Surrogate-model predictions

We ran ML-estimated HSE06 on the B_Hf-Ta_Hf complex in monoclinic HfO2 and found that its fixed-charge binding energy for B_Hf(-1) + Ta_Hf(+1) → B_Hf–Ta_Hf(0) is 0.55 eV.
When the P_Si-C_i pair in quartz (SiO2) in P3221 is calculated with ML-estimated HSE06, the binding energy (positive if they attract) (between neutral defects) is 3.09 eV.
When Mn migration by the interstitial mechanism in YOF in R-3m (rhombohedral, charge +1) is calculated with estimated r2SCAN, the migration barrier is 1.98 eV.
We ran estimated r2SCAN on Ca_B–V_B pair in the 0 charge state in BAs (zinc-blende) and found that its migration energy is 3.81 eV.
When Sn on the In site next to a N_i interstitial in zinc-blende InP in F-43m is calculated with surrogate HSE06 (remark: shallow levels aren't counted), the transition level below conduction band (+2/+1) is 1.21 eV.
We ran ML-HSE06 on the Li interstitial immediately neighbouring B on the In sublattice in InGaZnO4 in P2/m (an ordered alloy) (remark: shallow levels aren't counted) and found that its location of ε(+2/+1) above the valence band edge is 0.09 eV.
When vacancy-assisted K on Ag sites (with V_Ag) in Ag (fcc) is calculated with ML-estimated r2SCAN, the rate-limiting migration barrier is 0.99 eV.
When Br(i) with charge +1 in ZnS in F-43m (zinc-blende) is calculated with surrogate r2SCAN, the migration barrier is 0.7 eV.
We ran estimated HSE06 on substitutional K on the Si sublattice beside a B atom occupying a Si site in β-Si3N4 and found that its binding energy (positive if they attract) (B_Si(0) + K_Si(+1) → B_Si–K_Si(+1)) is 1.66 eV.
We ran ML-r2SCAN on B migration by the interstitial mechanism in In2O3 in Ia-3 (bixbyite, charge -1) and found that its migration enthalpy is 1.89 eV.
When an extra C atom between lattice sites immediately neighbouring an extra Na atom between lattice sites in 4H-SiC in P63mc is calculated with estimated HSE06 (remark: shallow levels aren't counted), the +3/+2 thermodynamic level (from VBM) is 0.32 eV.
When a Mo-for-Ga substitution next to a vanadium interstitial defect in Ga1 Sb1 is calculated with ML-HSE06, the binding energy of the complex ((Mo(Ga)–vanadium(i))²⁺ formed from Mo(Ga)⁺ + vanadium(i)⁺, isolated defects minus complex) is 0.07 eV.
We ran ML-estimated HSE06 on a nearest-neighbor pair of Zn substituting for Ca and W in place of one Ca atom in α-CaF2 and found that its energy gain upon W_Ca(0) + Zn_Ca(0) → W_Ca–Zn_Ca(0) is 0.48 eV.
When the Be_i-H_i pair in baddeleyite (ZrO2) is calculated with ML-predicted HSE06 (remark: shallow levels aren't counted), the charge transition level (+1/-1) below the conduction band minimum is 0.5 eV.
We ran surrogate HSE06 on Sc on Be's site next to interstitial Ni in wurtzite BeO (remark: shallow levels aren't counted) and found that its transition level above valence band (-1/-3) is 8.98 eV.
We ran surrogate HSE06 on an Y atom occupying a Ga site beside C substituting for O in beta-Ga2O3 and found that its Fermi-level-dependent binding energy at mid-gap is -0.36 eV.
When the C_i-Mn_i pair in cubic diamond (C) is calculated with surrogate HSE06 (remark: shallow levels aren't counted), the transition level above valence band (0/-1) is 4.21 eV.
We ran ML-estimated HSE06 on C on O's site next to K on Ge's site in rutile GeO2 and found that its association energy for C_O(+4) + K_Ge(-1) → C_O–K_Ge(+3) is 5.89 eV.
When the nearest-neighbour pair of an extra Ni atom between lattice sites and the N_i defect in wurtzite GaN in P63mc is calculated with estimated HSE06, the binding energy for all-neutral constituents is 0.95 eV.
We ran ML-estimated HSE06 on Ag on Al's site next to Zr on Al's site in alpha-Al2O3 in R-3c and found that its binding energy with pair and constituents neutral is 5.7 eV.
When a nearest-neighbor pair of a vacant zirconium site and calcium in place of one zirconium atom in HfZrO4 in Pc (an ordered alloy) is calculated with ML-HSE06, the pair binding energy (Ca_Zr(0) + v_Zr(0) → Ca_Zr–v_Zr(0)) is 1.37 eV.
We ran ML-predicted HSE06 on interstitial Li paired with a Na atom at an interstitial site in orthorhombic Si2N2O (remark: shallow levels aren't counted) and found that its E_C − ε(+2/0) is 2.68 eV.
When P on Sn's site next to Si on O's site in rutile SnO2 is calculated with ML-predicted HSE06 (remark: shallow levels aren't counted), the position of the +5/+3 level above the VBM is 1.22 eV.
We ran estimated HSE06 on a gallium atom occupying a boron site beside a calcium atom occupying a boron site in h-BN in P63/mmc and found that its complex binding energy for total charge -1 is 0.11 eV.
When a Ti atom occupying a W site paired with a C interstitial in tungstenite (WS2) in P63/mmc is calculated with surrogate HSE06 (remark: shallow levels aren't counted), the 0/-1 transition level relative to the CBM (downward) is 0.17 eV.
When the Si_i defect as a nearest neighbour of one C atom in an interstitial position in silicon is calculated with surrogate HSE06, the binding energy when E_F lies at the valence band's top is 2.2 eV.
We ran ML-estimated r2SCAN on diffusing Si interstitials in charge state -2 in ZnSe in F-43m (zinc-blende) and found that its diffusion barrier is 0.96 eV.
We ran estimated r2SCAN on interstitial Ge in the +2 charge state in rutile TiO2 and found that its migration energy is 0.79 eV.
When the +2 state of Sr_int in MoS2 (bulk 2H) is calculated with ML-predicted r2SCAN, the long-range migration barrier is 1.49 eV.
When Si on interstitial sites carrying total charge +2 in WSe2 in P63/mmc (bulk 2H) is calculated with ML-HSE06, the rate-limiting migration barrier is 1.26 eV.
When the Al_Ga substitutional defect as a nearest neighbour of an extra Li atom between lattice sites in zinc-blende GaAs is calculated with estimated HSE06, the pair binding energy (Al_Ga(0) + Li_i(+1) → Al_Ga–Li_i(+1)) is -0.06 eV.
We ran ML-estimated r2SCAN on migration of interstitial K in Cu2O in Pn-3m (cuprite, charge +1) and found that its migration energy is 0.23 eV.